Estimated by a model fitted to DFT

monoclinic ZrO2 in P21/c, Ag on Zr's site next to Sr on Zr's site by ML-predicted hybrid DFT (HSE06) (remark: shallow levels aren't counted) → (2-/3-) CTL above the VBM 1.66 eV
beta-silicon nitride, germanium substitutional on silicon complexed with a zinc substitutional on silicon by ML-hybrid DFT (HSE06) (remark: shallow levels aren't counted) → (2-/4-) CTL above the VBM 5.45 eV
zinc telluride (ZnTe), lanthanum substitutional on zinc complexed with a vacant tellurium site by estimated hybrid DFT (HSE06) (remark: shallow levels aren't counted) → (3+/+) CTL above the VBM 0.59 eV
aluminum nitride (AlN), phosphorus substitutional on nitrogen complexed with a silicon substitutional on aluminum by ML-predicted hybrid DFT (HSE06) (remark: shallow levels aren't counted) → (2+/+) CTL above the VBM 0.26 eV
α-alumina in R-3c, iron substitutional on aluminum complexed with an interstitial manganese atom by ML-predicted hybrid DFT (HSE06) (remark: shallow levels aren't counted) → (-/2-) CTL above the VBM 7.24 eV
monoclinic HfO2 in P21/c, Se on O's site next to interstitial Cu by estimated hybrid DFT (HSE06) (remark: shallow levels aren't counted) → (2+/+) CTL above the VBM 2.23 eV
hafnon (hafnium silicate), molybdenum substitutional on hafnium complexed with a silicon-on-hafnium antisite defect by ML-predicted hybrid DFT (HSE06) (remark: shallow levels aren't counted) → (2+/+) CTL above the VBM 2.59 eV
disilicon dinitride oxide (Si2N2O) in Cmc2_1, gallium substitutional on nitrogen complexed with a sodium substitutional on silicon by surrogate hybrid DFT (HSE06) (remark: shallow levels aren't counted) → (-/2-) CTL above the VBM 3.76 eV
zircon (ZrSiO4), indium substitutional on zirconium complexed with a sulfur substitutional on oxygen by estimated hybrid DFT (HSE06) (remark: shallow levels aren't counted) → (+/-) CTL above the VBM 1.95 eV
α-quartz silica in P3_221, scandium substitutional on silicon complexed with a strontium substitutional on silicon by estimated hybrid DFT (HSE06) (remark: shallow levels aren't counted) → (2-/3-) CTL above the VBM 4.63 eV
silicon (Si), indium on a lattice site complexed with palladium on a lattice site by ML-estimated hybrid DFT (HSE06) (remark: shallow levels aren't counted) → acceptor ionization energy (0/-) 0.76 eV
4H-silicon carbide in P6_3mc, magnesium substitutional on silicon complexed with a sulfur substitutional on carbon by ML-predicted hybrid DFT (HSE06) (remark: shallow levels aren't counted) → (+/0) CTL above the VBM 0.34 eV
tetragonal strontium titanate in I4/mcm, arsenic substitutional on oxygen complexed with a sulfur substitutional on oxygen by surrogate hybrid DFT (HSE06) (remark: shallow levels aren't counted) → (8+/7+) CTL above the VBM 0.41 eV
magnesium oxide (MgO), iodine substitutional on oxygen complexed with an interstitial potassium atom by ML-hybrid DFT (HSE06) (remark: shallow levels aren't counted) → (2+/0) CTL above the VBM 5.77 eV
2H-WS2 in P63/mmc, Y on W's site next to a vacancy of W by ML-hybrid DFT (HSE06) (remark: shallow levels aren't counted) → (-/2-) CTL above the VBM 0.77 eV
tetragonal germanium dioxide, hafnium substitutional on germanium complexed with a strontium substitutional on germanium by ML-predicted hybrid DFT (HSE06) (remark: shallow levels aren't counted) → (2+/+) CTL above the VBM 0.16 eV
aluminum arsenide (AlAs), phosphorus substitutional on arsenic complexed with a strontium substitutional on aluminum by surrogate hybrid DFT (HSE06) (remark: shallow levels aren't counted) → (+/0) CTL above the VBM 0.31 eV
IGZO (InGaZnO4) in P2/m, lithium substitutional on zinc complexed with a rhenium substitutional on indium, ordered mixed crystal by ML-estimated hybrid DFT (HSE06) (remark: shallow levels aren't counted) → (+/0) CTL above the VBM 2.48 eV
diamond-cubic Ge in Fd-3m, Bi on Ge's site next to Te on Ge's site by estimated hybrid DFT (HSE06) (remark: shallow levels aren't counted) → (3+/+) CTL above the VBM 0.24 eV
ordered Hf0.5Zr0.5O2 in Pc, beryllium substitutional on hafnium complexed with an yttrium substitutional on zirconium, ordered mixed crystal by ML-estimated hybrid DFT (HSE06) (remark: shallow levels aren't counted) → (+/0) CTL above the VBM 0.81 eV
wurtzite GaN in P63mc, Cu on Ga's site next to Sc on Ga's site by ML-predicted hybrid DFT (HSE06) (remark: shallow levels aren't counted) → acceptor ionization energy (0/-) 0.71 eV
cubic Sc2O3 in Ia-3, W on Sc's site next to interstitial K by estimated hybrid DFT (HSE06) (remark: shallow levels aren't counted) → (+/0) CTL above the VBM 4.76 eV
anatase titanium dioxide, silicon substitutional on titanium complexed with an interstitial nitrogen atom by ML-predicted hybrid DFT (HSE06) (remark: shallow levels aren't counted) → (3+/2+) CTL above the VBM 1.82 eV
cubic calcium fluoride, zirconium substitutional on calcium complexed with an interstitial copper atom by estimated hybrid DFT (HSE06) (remark: shallow levels aren't counted) → (2+/+) CTL above the VBM 6.42 eV
bixbyite indium oxide, bromine substitutional on oxygen complexed with an interstitial fluorine atom by estimated hybrid DFT (HSE06) (remark: shallow levels aren't counted) → (3+/2+) CTL above the VBM 0.13 eV
2H-tungsten diselenide, boron substitutional on tungsten complexed with a vacant tungsten site by ML-predicted hybrid DFT (HSE06) (remark: shallow levels aren't counted) → (-/2-) CTL above the VBM 0.74 eV
β-gallium oxide, manganese substitutional on gallium complexed with an yttrium substitutional on gallium by surrogate hybrid DFT (HSE06) (remark: shallow levels aren't counted) → (+/0) CTL above the VBM 1.69 eV
cubic ceria, aluminum substitutional on cerium complexed with a silicon substitutional on cerium by ML-estimated hybrid DFT (HSE06) (remark: shallow levels aren't counted) → acceptor ionization energy (0/-) 1.05 eV
zinc-blende GaAs in F-43m, F on As's site next to interstitial C by ML-hybrid DFT (HSE06) (remark: shallow levels aren't counted) → acceptor ionization energy (0/-) 1.21 eV
carbon (C) in Fd-3m, iron on a lattice site complexed with the carbon self-interstitial by surrogate hybrid DFT (HSE06) (remark: shallow levels aren't counted) → (2+/+) CTL above the VBM 0.5 eV
h-boron nitride, boron-on-nitrogen antisite defect complexed with a phosphorus substitutional on nitrogen by ML-estimated hybrid DFT (HSE06) (remark: shallow levels aren't counted) → acceptor ionization energy (0/-) 3.73 eV
cuprite cuprous oxide, molybdenum substitutional on copper complexed with a scandium substitutional on copper by ML-hybrid DFT (HSE06) (remark: shallow levels aren't counted) → (3+/2+) CTL above the VBM 0.45 eV